# Learned estimates of DFT results for real and hypothetical materials (not simulated directly)

ML-HSE predicts that a F vacancy (VF) in InPF6 [C2/m, #12] (remark: further charges may be stable) has a (+1/0) charge transition level above the VBM of 1.95 eV. ML-DD-RSH-CAM predicts that Sr at the Au position (SrAu) in Tl2AuTaS4 [Fddd, #70] (remark: further charges may be stable) has a (+1/0) charge transition level above the VBM of 2.25 eV. ML-r²SCAN predicts that Fe on Al's site in AlN [P63mc] (remark: further charges may be stable) has a (+1/0) charge transition level above the VBM of 0.76 eV. ML-DD-RSH-CAM predicts that S vacancy in In4SeS5 [C2/m] (remark: further charges may be stable) has a (+1/0) charge transition level above the VBM of 1.31 eV. ML-DD-RSH-CAM gives a S vacancy (VS) in Y2S3 [Pnma, #62] (remark: further charges may be stable) a (+1/0) charge transition level above the VBM of 1.56 eV. ML-DD-RSH-CAM gives a Se vacancy (VSe) in ordered SrSe0.5S0.5 [R-3m, #166] (remark: further charges may be stable) a (+1/0) charge transition level above the VBM of 3.17 eV. ML-HSE predicts that Nb at the Ti position (NbTi) in TiGeO4 [Cmmm, #65] (remark: further charges may be stable) has a (+1/0) charge transition level above the VBM of 2.75 eV. ML-HSE predicts that Sn at the In position (SnIn) in InN [P63mc, #186] (remark: further charges may be stable) has a (+1/0) charge transition level above the VBM of 0.62 eV. ML-r2SCAN with HSE06 band edges gives Fe at the Ni position (FeNi) in Ta2Ni3S8 [Pbam, #55] (remark: further charges may be stable) a (+1/0) charge transition level above the VBM of 0.63 eV. ML-r2SCAN+rVV10 with HSE06 band edges gives Sb at the Ge position (SbGe) in GeTe [R3m, #160] (remark: further charges may be stable) a (+1/0) charge transition level above the VBM of 0.64 eV. ML-HSE predicts that Pm at the Zn position (Pm_Zn) in Zn2V2O7 [C2/c, #15] (remark: further charges may be stable; 4f levels left out) has a (+1/0) charge transition level above the VBM of 2.92 eV. ML-HSE gives a Tm self-interstitial (Tm_i) in Tm2OS2 [P21/c, #14] (remark: further charges may be stable; 4f levels left out) a (+1/0) charge transition level above the VBM of 3.13 eV. ML-r2SCAN with HSE06 band edges predicts that an O self-interstitial (O_i) in Lu2TiO5 [Pnma, #62] (remark: further charges may be stable) has a (+1/0) charge transition level above the VBM of 0.88 eV. ML-DD-RSH-CAM gives Al at the Mg position (AlMg) in MgZnSn2As4 [I-4, #82] (remark: further charges may be stable) a (+1/0) charge transition level above the VBM of 1.09 eV. ML-HSE predicts that Se at the O position (SeO) in Y2Si2O7 [P21/c, #14] (remark: further charges may be stable) has a (+1/0) charge transition level above the VBM of 1.58 eV. ML-r2SCAN with HSE06 band edges predicts that S at the F position (SF) in BaHfF6 [Cmme, #67] (remark: further charges may be stable) has a (+1/0) charge transition level above the VBM of 4.07 eV. ML-HSE predicts that Zn at the Sn position (ZnSn) in ilmenite-type CaSnO3 (remark: further charges may be stable) has a (+1/0) charge transition level above the VBM of 0.89 eV. ML-r2SCAN with HSE06 band edges predicts that S vacancy in KCu3S2 [C2/m] (remark: further charges may be stable) has a (+1/0) charge transition level above the VBM of 0.32 eV. ML-HSE gives O on P's site in Ba3As2P [P-62m] (remark: further charges may be stable) a (+1/0) charge transition level above the VBM of 0.39 eV. ML-r2SCAN with HSE06 band edges predicts that Gd at the Ni position (GdNi) in Ni2P2O7 [P21/c, #14] (remark: further charges may be stable; 4f levels left out) has a (+1/0) charge transition level above the VBM of 4.58 eV. ML-r2SCAN with HSE06 band edges predicts that an Y-on-Ga antisite (YGa) in Ba2YGaTe5 [Cmc21, #36] (remark: further charges may be stable) has a (+1/0) charge transition level above the VBM of 0.01 eV. ML-r2SCAN+rVV10 with HSE06 band edges gives a F-on-Se antisite (FSe) in AsSeF [P-43m, #215] (remark: further charges may be stable) a (+1/0) charge transition level above the VBM of 1.03 eV. ML-r2SCAN+rVV10 with HSE06 band edges gives F at the Se position (FSe) in Zn2SnSe4 [I-4, #82] (remark: further charges may be stable) a (+1/0) charge transition level above the VBM of 0.98 eV. ML-r2SCAN with HSE06 band edges gives Si at the N position (SiN) in SrCN2 [R-3m, #166] (remark: further charges may be stable) a (+1/0) charge transition level above the VBM of 1.87 eV.